Machine-learning estimates, not calculations

| Compound | Theory | Remark | Work of interfacial separation per unit area [J m⁻²] |
|---|---|---|---|
| HfSiO4 (100) with a Cu3Au (111) overlayer | surrogate r2SCAN+rVV10 | this method failed a lab check: a work of adhesion's change between two substrates | 0.8 |